formula & space group & system & method & remark & result \\
\hline
tetragonal Ga2AsP (112) [zincblende (110)]/cubic lithium iodide (100), lattice match 2 & - & - & ML-r2SCAN+rVV10 with HSE06 band edges & - & valence offset (film less substrate) 1.26 eV \\
Ta2V2C3 & R-3m & - & ML-DFT (LDA) & - & bulk modulus 290 GPa \\
HgCuO2 & R-3m & (11-20) face, from the bulk band edges & ML-DFT-r2SCAN & - & ionization potential 5.31 eV \\
Ge26Te32S42 glass & - & - & ML-r2SCAN with HSE06's shift & a learned potential made the glass; this method failed a lab check & predicted Tauc gap 1.01 eV \\
MgNi2(AsO4)2 & P-1 & (011) surface, from the bulk band edges & ML-DFT-r2SCAN & - & ionization potential 7.67 eV \\
Zn2Cu4Pd2Rh3Au3 & P3m1 & - & ML-DFT-r2SCAN & - & plasma frequency 4.56 eV \\
HoVInSnW7 & Cmcm & (130) face & ML-r2SCAN+rVV10 & - & surface energy 2.56 J/m² \\
Ag2Al2Se3O & C2 & - & ML-DFT-r2SCAN & - & electronic permittivity 5.70 \\
film of orthorhombic cobalt sulfarsenide (120) on fcc copper (111) & - & - & ML-r2SCAN+rVV10 & this method failed a lab check & work of separation 2.06 J/m² \\
Sr18Si3H6I3N13 & P42/mcm & - & ML-DFT-HSE06 & - & predicted band gap 2.63 eV \\
Ca2TbLuIn4Cu & P3m1 & - & ML-DFT-r2SCAN & - & bulk modulus 54 GPa \\
P63/mmc SrCuAs(11-20) on P63/mmc Hf(0001) & - & - & ML-r2SCAN+rVV10 & this method failed a lab check & work of separation 2.36 J/m² \\
ScSbSe3 & Pnma & (102) face & ML-r2SCAN+rVV10 & - & surface energy 0.36 J/m² \\
Ni5Cu2Rh & I4/mmm & - & ML-DFT-r2SCAN & - & plasma frequency 5.39 eV \\
CaLaCuS3 & Pnma & - & ML-DFT-r2SCAN & - & hole mass 1.62 m_e \\
ML gallium telluride/lead (110) & - & - & ML-r2SCAN+rVV10 with HSE06 band edges & this method failed a lab check & electron barrier 0.43 eV \\
Ag2SbPSe4 & Cm & - & ML-DFT-r2SCAN & - & mean electron effective mass 0.36 electron masses \\
MgPtSn & R-3m & (0001) face & ML-DFT-r2SCAN & - & work function 3.76 eV \\
interface of Ag0.5K0.5TaO3 with silver niobate on a (001) AgNbO3 substrate & - & - & an ML model of a dielectric-dependent hybrid+SOC & this method failed a lab check & electron barrier from the first layer into the second -0.71 eV \\
Zn4PNCl2 & I-42m & Zn on N's site, in the growth that favours it most & ML-r2SCAN+rVV10 with HSE06 band edges & further charges may be stable & formation energy with Fermi level in mid gap 2.37 eV \\
Sc4MnCr2FeB13 & P6/mmm & - & ML-DFT-PBEsol & - & resistivity at 300 K 29.6 μΩ cm \\
molybdenum (110) deposited on potassium chloride (110) (rock salt type) & - & - & ML-r2SCAN+rVV10 with HSE06 band edges & - & electron barrier 1.83 eV \\
Ga23Ge30Te47 glass & - & - & ML-r2SCAN with HSE06's shift & a learned potential made the glass; this method failed a lab check & predicted Tauc gap 0.66 eV \\
I-42d CuGaSe2(110) on R-3m Ti8C5(01-12) & - & - & ML-r2SCAN+rVV10 & this method failed a lab check & work of separation 1.86 J/m² \\